formula, space group, method, remark, result
CdNiF4, Cm, ML-HSE06 hybrid DFT, -, electronic dielectric constant 2.43
Hf3I4Br2, #212, ML-r2SCAN meta-GGA, -, shear modulus 13.3 GPa
a-Zr18.6Zn10.8Nb6.5O64.2, -, ML-r²SCAN+rVV10, a learned potential made the glass, density 5.41 g/cm3
"Al0.4375Ga0.5625N–In0.125Al0.3125Ga0.5625N heterointerface, strained to AlN (0001)", -, ML-HSE06 + spin-orbit coupling, this method failed a lab check, valence band offset Ev(Al0.4375Ga0.5625N) − Ev(In0.125Al0.3125Ga0.5625N) -0.38 eV
GaV3O8, Cm, ML-r²SCAN+U, -, predicted VBM–CBM gap 0.66 eV
a-Al22.3La8.5Si7.7O61.5, -, ML-HSE06 hybrid DFT, a learned potential made the glass, predicted Eg (with band tails) 5.48 eV
In0.125Ga0.875As0.5P0.5/InAs0.8125Sb0.1875 on InP(001), -, ML-HSE06 + spin-orbit coupling, this method failed a lab check, conduction band offset Ec(InAs0.8125Sb0.1875) − Ec(In0.125Ga0.875As0.5P0.5) -0.49 eV
Pt7Cu on a 3C-SiC(100) substrate, -, ML-r2SCAN meta-GGA, -, interfacial energy -0.18 J m⁻²
Mn2Ga3Ag3GePt3, R-3m, ML-r2SCAN meta-GGA, -, formation enthalpy -0.32 eV per atom
Mg2SiSe4, P1, ML-r²SCAN+rVV10, -, effective mass of electrons 0.59 m_e
CoFe2S3, #44, ML-r2SCAN meta-GGA, without LO-TO splitting, ω_max(Γ) 344 cm^-1
amorphous La63Si37 oxynitride with 24% N, -, an ML model of a learned potential, -, density 5.26 g/cm3